Estimates, from a fitted model

For each compound: ML-estimated Debye temperature Θ_D [kelvins]; ML-estimated total thermal conductivity [W/(m K)]; ML-estimated highest phonon frequency [cm⁻¹]
La3Ge13Ir4 290, 12.4, 270
La3Pd4Mg4 intermetallic 220, 13.8, 240
V0.3Mo0.7 440, 121, 310
manganese vanadium silicide Mn2V2.05Si1.95 550, 7.6, 460
Ce2Cd3Cu9As7 240, 3.21, 240
Sn0.01Ga0.99Fe3 370, 21.4, 280
aluminum molybdenum rhodium carbide Al1.6Mo3Rh0.4C 410, 9.0, 620
Mg3Bi1.4179Sb0.4975Te0.01As0.0746 190, 1.12, 250
Ti0.9Ga0.1 intermetallic 410, 7.4, 280
SrPt2Al9 intermetallic 370, 30.7, 380
lutetium scandium manganese silicide Lu0.65Sc0.35MnSi (Pnma) 370, 3.59, 370
YCo2B2Se2O4 320, 2.96, 1300
calcium osmium silicide CaOs4Si12 500, 8.2, 480
V2RuSe4 260, 2.45, 310
Re0.4W0.6 360, 30.2, 200
RbAlPO4F 490, 2.16, 1100
CaPd2Sn2 intermetallic 210, 26.3, 200
Mn2S4O 310, 2.46, 650
Dy2Al4Ga2Ni 390, 26.0, 360
Hf0.9Zr0.1B2 730, 106, 820
silver lanthanum vanadium oxide Ag0.024La0.006VO2 570, 2.87, 790
europium strontium iron oxide EuSrFeO4 (I4/mmm) 410, 3.86, 650
Ba2Li intermetallic 130, 10.2, 170
B2CrNi4 (Pca21) 530, 8.6, 630
LaGa3Ag intermetallic 290, 28.4, 220
Gd0.06Ge1.89La2.94Sn7 220, 15.9, 170
SbMo 340, 33.9, 260
Ba0.92Co4Sb5.9Si6.1 400, 5.1, 420
manganese tin sulfide MnSnS (Pca21) 260, 5.8, 280
Mg3CeV intermetallic 260, 2.46, 300
holmium scandium telluride HoScTe (P4/nmm) 240, 7.1, 210
ZrPS 440, 6.9, 400